Crystal & Symmetry & Functional & Crystal density [g/cm^3] \\
\hline
Ca₄As₃In & P3m1, trigonal & ML-DFT-PBEsol & 3.83 \\